Approximate values: calculated results with some random noise added.

Checked the approximate r2SCAN+rVV10 with HSE06 band edges Ev(HfNCl) - Ev(GaTe) for the GaTe/HfNCl vdW heterojunction (remark: this method failed a lab check: barrier for holes) and got about -1.5 eV.
The predicted Ev(HfSSe) - Ev(LaOBr) for the LaOBr/HfSSe vdW heterojunction (remark: this method failed a lab check: barrier for holes), using approximate r2SCAN+rVV10 with HSE06 band edges, is 1.51 eV.
For CdBr2 on WSi2N4 (remark: this method failed a lab check: barrier for holes), we find the approximate r2SCAN+rVV10 with HSE06 band edges Ev(WSi2N4) - Ev(CdBr2) to be 2.58 eV.
System: the CdBr2/YOI vdW heterojunction (remark: this method failed a lab check: barrier for holes); functional: approximate r2SCAN+rVV10 with HSE06 band edges; Ev(YOI) - Ev(CdBr2): 1.54 eV.
Note on the PtSTe/MoSTe vdW heterojunction (remark: this method failed a lab check: barrier for holes): Ev(MoSTe) - Ev(PtSTe) with approximate r2SCAN+rVV10 with HSE06 band edges is about -0.4 eV.
We report the approximate r2SCAN+rVV10 with HSE06 band edges Ev(WSSe) - Ev(Mo0.5W0.5Te2) for the MoxW1−xTe2 (x = 0.5)/WSSe vdW heterojunction (remark: this method failed a lab check: barrier for holes) as -0.05 eV.
If you need the Ev(InSe) - Ev(GeS) for the GeS/InSe vdW heterojunction (remark: this method failed a lab check: barrier for holes), approximate r2SCAN+rVV10 with HSE06 band edges gives about -1.2 eV.
The approximate r2SCAN+rVV10 with HSE06 band edges value of the Ev(GeI2) - Ev(Bi2Te3) for the Bi2Te3/GeI2 vdW heterojunction (remark: this method failed a lab check: barrier for holes) is -0.6 eV.
This section concerns the WTe2/PtS2 vdW heterojunction (remark: this method failed a lab check: barrier for holes), whose Ev(PtS2) - Ev(WTe2) in approximate r2SCAN+rVV10 with HSE06 band edges is about -1.91 eV.
Applied to the SnSe/PtSe2 vdW heterojunction (remark: this method failed a lab check: barrier for holes), approximate r2SCAN+rVV10 with HSE06 band edges gives the Ev(PtSe2) - Ev(SnSe) as about -1.47 eV.
We report the approximate r2SCAN+rVV10 with HSE06 band edges Ev(WSe2) - Ev(PtTeS) for the PtTeS/WSe2 vdW heterojunction (remark: unreliable, as it has next to no gap; this method failed a lab check: barrier for holes) as about 1.6 eV.
